Surrogate-model predictions

According to ML-r²SCAN+rVV10, Pmn21 Ag3PS4(010) on R-3m RbLaO2(0001) has a work of separation of 0.3 J/m².